# Neural-network predictions for possibly hypothetical materials

When amorphous Si-Sr-Y-O-N (cation ratio Si:Sr:Y = 72:20:8, N/(N+O) = 0.19) is calculated with ML-DFT (r2SCAN) (remark: a learned potential made the glass), the static relative permittivity is 8.
When a neutral magnesium-site vacancy (V$_{\mathrm{Mg}}$) in MgS$_3$Zn$_2$ [Cc, No. 9] (Mg-rich) is calculated with ML-DFT (r2SCAN), the formation energy E$_f$ is 6.0 eV.
We ran ML-r2SCAN with HSE06 band edges on a molybdenum mononitride/6H-SiC (000$\bar{1}$) Schottky junction (remark: this method failed a lab check) and found that its Schottky barrier Φ$_n$ is 1.4 eV.
We ran ML-r2SCAN+rVV10 with HSE06 band edges on the R3m nickel(II) sulfide (11$\bar{2}$0)/Cmcm BaPdS$_2$ (010) interface (remark: this method failed a lab check) and found that its Schottky barrier Φ$_n$ is 0.5 eV.